| Crystal | Space group | Case | Method | Remark | Result |
|---|---|---|---|---|---|
| orthorhombic ZnHfO3 | No. 29 | neutral O vacancy (VO), O-rich | ML-r²SCAN | - | defect formation energy 5.44 eV |
| triclinic BiO(SeO4) | No. 2 | (001) surface, from the bulk band edges | ML-HSE06 | - | ionization potential (IP) 8.75 eV |
| melt-quenched amorphous Si0.93Ba0.07O1.93 | - | - | ML-r²SCAN | a learned potential made the glass | zero-frequency dielectric constant 4.71 |
| Rb2CeAcSe4 | P-1 | - | ML-r²SCAN+rVV10 | - | electron effective mass m* 24.8 m_e |
| tetragonal Ca2TiVNi2Rh4C4 | No. 123 | - | ML-r²SCAN | - | predicted band gap 0.00 eV |
| ZnSiP2 | I-42d | interstitial F | an ML model of the study of a defect (r²SCAN, against HSE06's band edges) | further charges may be stable | E_f(defect) at E_F = (E_V + E_C)/2 for the most favorable chemical potentials 2.13 eV |
| tetragonal SrCu8Au4Zn | No. 140 | - | ML-r²SCAN | - | predicted band gap 0.00 eV |
| TaRu5Si4 | P4/mmm | - | ML-r²SCAN | - | shear elastic modulus 112 GPa |
| CuPd on SiO2 | - | - | ML-r²SCAN | a learned potential made the glass; this method failed a lab check | Φ_m,eff 4.57 eV |
| monoclinic HfTaSe4 | No. 12 | (20-1) surface | ML-r²SCAN | - | work function 4.86 eV |
| monoclinic Fe(NO3)2 | No. 15 | - | ML-HSE06 | - | high-frequency dielectric constant 2.76 |
| Re-terminated rhenium diboride-type ReB2(0001)–In(101) interface | - | - | ML-r²SCAN+rVV10 | this method failed a lab check | separation work 2.84 J/m2 |
| orthorhombic La2CoRu | No. 59 | (111) surface | ML-r²SCAN | - | work function 2.74 eV |
| rhombohedral InHf4S8 | No. 166 | - | ML-r²SCAN+rVV10 | - | E_f -1.64 eV atom⁻¹ |
| orthorhombic W3Ir | No. 71 | (011) surface | ML-PBEsol | - | work function 4.54 eV |
| melt-quenched amorphous silicon yttrium aluminum oxynitride (Y/(Si+Y+Al) = 0.26, Al/(Si+Y+Al) = 0.18, N/(N+O) = 0.06) | - | - | ML-HSE06 | a learned potential made the glass | predicted electronic band gap taking tail states into account 5.17 eV |
| junction between InGaAs (In content 12.5%) and ZnSTe (Te content 43.75%), strained to GaAs (001) | - | - | ML-HSE06 + SOC | this method failed a lab check | valence band offset E_v(first layer) − E_v(second layer) 0.50 eV |
| Mn13Fe2 | C2/m | - | ML-r²SCAN | - | intraband plasma frequency 2.49 eV |
| NaTlCoCl4 | P21/m | - | ML-r²SCAN+U+rVV10 | - | electron effective mass m* 24.6 m_e |
| monoclinic Na9ScMo6O24 | No. 5 | - | ML-HSE06 | - | predicted band gap 5.41 eV |
| CuAl2(211) on hexagonal GaN(10-10) | - | - | ML-r²SCAN+rVV10 with HSE06 band edges | this method failed a lab check | n-SBH 1.04 eV |
| rhombohedral Ga2BrF5 | No. 166 | - | ML-r²SCAN+rVV10 | - | shear elastic modulus 30.2 GPa |
| Re(0001) on IrSi(010) (MnP structure) | - | - | ML-r²SCAN+rVV10 | this method failed a lab check | separation work 4.62 J/m2 |
| rhombohedral CdPoO3 | No. 148 | - | ML-r²SCAN | - | static k value 25.2 |